# Predictions of a model fitted to DFT (not first-principles results)

Formula	Symmetry	Functional	Electron band mass [m_0]
TlReCl4	P-1	ML-r2SCAN+rVV10	7.2
Sr2YMoO6 double perovskite	-	ML-r2SCAN+U	1.05
BeSn3RuF4	P-43m	ML-r2SCAN+rVV10	0.54
La2ZnCoO6	R-3	ML-r2SCAN+U	2.00